Rough figures, taken from calculations and perturbed at random.

For the (F$_{\mathrm{O}}$–Nb$_{\mathrm{Hf}}$) defect complex in monoclinic hafnia, the (2+/+) level relative to the valence band maximum expected from approximate r²SCAN is 3.06 eV.
Approximate HSE 2D migration barrier in the (0 0 1) plane for Fe hopping between interstitial positions in tungsten disulphide (P6$_3$/mmc, bulk 2H, neutral, unpaired electrons: 2): 0.6 eV.
Using approximate r²SCAN with HSE06 band edges, we find that the p-type Schottky barrier for Ni2Si on AlSb(110) (remark: this method failed a lab check: a barrier's change between two contacts on one III–V crystal; this method failed a lab check: a barrier's change between two nitrides or other such compounds on Si or Ge) is 0.2 eV.
The n-type Schottky barrier for Tm on BeTe(001) (remark: this method failed a lab check: a barrier's change between two contacts on one III–V crystal; this method failed a lab check: a barrier's change between two nitrides or other such compounds on Si or Ge; 4f levels left out), according to approximate r²SCAN with HSE06 band edges, is 0.7 eV.
The approximate HSE functional places the impurity transfer energy from bulk GaAs to bulk In$_{0.25}$Ga$_{0.75}$As for a substitutional Al impurity (Ga or In site) at the In$_{0.25}$Ga$_{0.75}$As/GaAs(001) interface (1.56×10¹⁴ cm⁻²) at about 0.03 eV.
The complex binding energy (Ga$_{\mathrm{Hf}}$′′′ + Mg$_{\mathrm{Hf}}$′′ → (Ga$_{\mathrm{Hf}}$–Mg$_{\mathrm{Hf}}$)′′′′′, positive means attraction) obtained with approximate r²SCAN for the (Ga$_{\mathrm{Hf}}$–Mg$_{\mathrm{Hf}}$) defect complex in HZO (Pc, ordered alloy phase) (remark: some electrons of Ga_Hf–Mg_Hf(-5) may be the host's own; Ga_Hf–Mg_Hf(-5) may not be converged; the host may rearrange around Ga_Hf–Mg_Hf(-5); some electrons of Ga_Hf(-3) may be the host's own; the host may rearrange around Ga_Hf(-3)) is about -0.9 eV.
The approximate HSE06+SOC ΔSBH for electrons for boron incorporated interstitially in an amorphous Ti$_{0.50}$Ge$_{0.50}$ film contacting Ge (site 1 of sample 2, with 3 titanium and 5 germanium neighbors) is about 0.07 eV.
For reference, the approximate r²SCAN activation energy for diffusion for migration of the Zn$_{\mathrm{Ir}}$–V$_{\mathrm{Ir}}$ pair in iridium is about 3.48 eV.
We consider Ti3Pt5 on InAlAs2(110) (remark: this method failed its lab check), for which the approximate r²SCAN with HSE06 band edges p-type Schottky barrier is 0.5 eV.
